# Learned estimates of DFT results for real and hypothetical materials

With ML-r2SCAN+rVV10, we obtain for LaSbTe3 in P21/m an estimated slope of Eg versus the natural logarithm of volume of 0.06 eV.
Calculations on Be2InO3Cl in P4/nmm with ML-DFT (r2SCAN) yield an estimated slope of Eg versus the natural logarithm of volume of -4.62 eV.
With ML-r2SCAN+U, we obtain for BaMn(PO4)ClH in P21/c an estimated slope of Eg versus the natural logarithm of volume of -0.81 eV.
Calculations on La2ScInO6 in P21/c with ML-DFT (r2SCAN) yield an estimated slope of Eg versus the natural logarithm of volume of -5.90 eV.